Surrogate-model predictions

Within ML-estimated r2SCAN+rVV10, YB₂(101̄1) grown on BaPd(010) is found to have a work of separation W_sep of 1.06 J m-2.
Within ML-estimated r2SCAN+rVV10, Li₂S(110) grown on BiFeO₃(112̄0) is found to have a work of separation W_sep of 1.65 J m-2.
P-4m2 AlInP2(100) [zincblende (110)] on Pnma LaFeO3(100) was studied in ML-estimated r2SCAN+rVV10, where its work of separation W_sep equals 2.04 J m-2.
the interface between Be(0001) and LaB₆(111) was studied in ML-estimated r2SCAN+rVV10 (remark: this method has passed no lab check, and failed one on pairs that react), where its work of separation W_sep equals 2.16 J m-2.
NbGe₂(101̄0) grown on Pt₃Si(101̄) was studied in ML-estimated r2SCAN+rVV10, where its work of separation W_sep equals 3.28 J m-2.
the interface between Pt(001) and TaC(001) was studied in ML-estimated r2SCAN+rVV10 (remark: this method has passed no lab check, and failed one on pairs that react), where its work of separation W_sep equals 3.64 J m-2.
C2 Ni5Ge3(110) on P4/mmm CoPt(001) was studied in ML-estimated r2SCAN+rVV10, where its work of separation W_sep equals 3.8 J m-2.
Within ML-estimated r2SCAN+rVV10, Ti(0001) on TaB(101) (CrB structure) (remark: this method has passed no lab check, and failed one on pairs that react) is found to have a work of separation W_sep of 4.93 J m-2.